Estimates, from a fitted model

# ML-estimated atomic volume [Å³]; ML-estimated energy of formation [eV/atom]
Lu1.9Sc0.1Cu2O5: 12.6 -2.52
CsSbCl3: 34 -1.46
Tc2SrO8: 15.7 -1.86
Nd4SiO8: 14.4 -3.70
RuGe0.8Si0.2: 13.9 -0.42
Ge7H4Cl4BrGaO (P21/m): 22 -0.61
NiH10I18Cl6O4: 27 -0.40
Nd6Ca(TeSe7)2: 25 -1.60
Y2Na0.3O2.8324Cl0.0876: 14.5 -3.70
LiTmP4O12 (P21/c): 12.4 -2.78
Ho2B5F21: 13.2 -3.49
Ni12Tm2As7: 13.6 -0.57
DyCs2KCl6: 34 -2.50
Zr2LiS: 18.4 -1.05
Y2Te4SO14: 14.5 -1.97
Ag4CdSi2S7: 21 -0.54